## MgTe (F-43m), interstitial H
an ML model of the study of a defect (r2SCAN, against HSE06's band edges) results
remark: further charges may be stable
energy of formation of the defect with the Fermi energy at the gap centre, in the growth limit that favours it: 1.98 eV

## MgTa2O6 (Pbcn), Fe on Ta's site, in the growth that favours it most
ML-r2SCAN with HSE06 band edges results
remark: further charges may be stable
E_form (EF at midgap): 0.78 eV

## Cu2CdGeSeO3 (Cm), interstitial Np
an ML model of the study of a defect (r2SCAN, against HSE06's band edges) results
remark: further charges may be stable
energy of formation of the defect with the Fermi energy at the gap centre, in the growth limit that favours it: 4.12 eV

## BeHgS2 (Pna21), As_S, at the chemical potential limit most favorable to the defect
ML-r2SCAN with HSE06 band edges results
remark: further charges may be stable
E_form (EF at midgap): 1.21 eV

## BaY2O4 (barium yttrium oxide) (Pnma), Zr_Y, at the chemical potential limit most favorable to the defect
ML-r2SCAN with HSE06 band edges results
remark: further charges may be stable
E_form (EF at midgap): -1.36 eV

## FePtSb2Ti2 (I-42d), Sn_Sb, at the chemical potential limit most favorable to the defect
ML-r2SCAN with HSE06 band edges results
remark: further charges may be stable
E_form (EF at midgap): 0.04 eV

## B3BiF12 (P63/m), Be_B, at the chemical potential limit most favorable to the defect
ML-r2SCAN with HSE06 band edges results
remark: further charges may be stable
E_form (EF at midgap): -0.19 eV

## GaAl2Sb3 (Cc), interstitial H, in the growth that favours it most
ML-r2SCAN+rVV10 with HSE06 band edges results
remark: further charges may be stable
E_form (EF at midgap): 1.65 eV